Estimated by a model fitted to DFT

According to estimated r2SCAN+rVV10, P6222 TaGe2(0001) on P4/mbm Mo3B2(110) has a separation work of 4.21 J/m2.
According to estimated r2SCAN+rVV10, Fm-3m YSe(100) on Pm-3m ScPt3(100) has a separation work of 3.28 J/m2.
According to estimated r2SCAN+rVV10, TiAl3(112) covered by Cd(0001) has a separation work of 1.74 J/m2.
According to estimated r2SCAN+rVV10, Ti2Se(100) covered by PdTe(0001) has a separation work of 3.29 J/m2.
According to estimated r2SCAN+rVV10, MgS(100) covered by GeSe(100) has a separation work of 0.38 J/m2.
At the estimated r2SCAN+rVV10 level, Nb5N6(0001) covered by RuO2(101) shows a separation work of 3.24 J/m2.
According to estimated r2SCAN+rVV10, SrMg(100) covered by monoclinic MoO2(010) has a separation work of 2.21 J/m2.
At the estimated r2SCAN+rVV10 level, Os(0001) on GaPO4(01−12) (berlinite structure) (remark: this method failed a lab check: a work of adhesion's change between two substrates) shows an ideal work of separation (W_sep) of 1.31 J/m2.
According to estimated r2SCAN+rVV10, ZrTe3(10-1) covered by hexagonal NbN(10-10) has a separation work of 0.51 J/m2.
According to estimated r2SCAN+rVV10, Fm-3m KCl(110) on R-3m RbSmO2(0001) has a separation work of 0.17 J/m2.
At the estimated r2SCAN+rVV10 level, K2Pt(110) covered by Y2O3(110) shows a separation work of 1.03 J/m2.
At the estimated r2SCAN+rVV10 level, R-3m PtTe(0001) on Pnnm InS(010) (remark: this method failed a lab check: work of separation) shows a separation work of 0.36 J/m2.